Machine-learning estimates for known or invented materials.

La3AuGe3 (space group C2/m) by ML-DFT-r2SCAN → formation energy from the elements -0.93 eV atom⁻¹